Output of a DFT surrogate for known or invented materials

ML-r2SCAN with hybrid band edges run on amorphous Sc0.8Ta0.2O1.7–InAs interface (remark: a learned potential made the glass; this method failed a lab check) finished: electron barrier height = 3.24 eV
ML-r2SCAN with hybrid band edges run on amorphous B2Ti2O7–GaN interface (remark: a learned potential made the glass; this method failed a lab check) finished: electron barrier height = 1.35 eV
ML-r2SCAN with hybrid band edges run on amorphous B0.6Ta0.4O1.9–Si interface (remark: a learned potential made the glass; this method failed a lab check) finished: electron barrier height = 1.06 eV
ML-r2SCAN with hybrid band edges run on amorphous Si0.6Sc0.4O1.8–InAs interface (remark: a learned potential made the glass; this method failed a lab check) finished: electron barrier height = 4.40 eV
ML-r2SCAN with hybrid band edges run on amorphous Al0.9Zr0.1O1.33N0.15–1L-MoTe2 interface (remark: a learned potential made the glass; this method failed a lab check) finished: electron barrier height = 1.57 eV
ML-r2SCAN with hybrid band edges run on amorphous TiO2–3C-SiC interface (remark: a learned potential made the glass; this method failed a lab check) finished: electron barrier height = 0.71 eV
ML-r2SCAN with hybrid band edges run on amorphous Nd0.8Zr0.2O1.6–GaN interface (remark: a learned potential made the glass; this method failed a lab check; 4f levels left out) finished: electron barrier height = 1.50 eV
ML-r2SCAN with hybrid band edges run on amorphous Ti0.5Zr0.5O1.71N0.19–1L-WS2 interface (remark: a learned potential made the glass; this method failed a lab check) finished: electron barrier height = 0.48 eV
ML-r2SCAN with hybrid band edges run on amorphous ZnO–4H-SiC interface (remark: a learned potential made the glass; this method failed a lab check) finished: electron barrier height = -1.85 eV
ML-r2SCAN with hybrid band edges run on amorphous Zr0.6Hf0.4O1.22P0.52–4H-SiC interface (remark: a learned potential made the glass; this method failed a lab check) finished: electron barrier height = -0.14 eV
ML-r2SCAN with hybrid band edges run on amorphous Hf0.8Y0.2O1.38N0.35–4H-SiC interface (remark: a learned potential made the glass; this method failed a lab check) finished: electron barrier height = 0.30 eV
ML-r2SCAN with hybrid band edges run on amorphous MgSiO3–GaN interface (remark: a learned potential made the glass; this method failed a lab check) finished: electron barrier height = 3.03 eV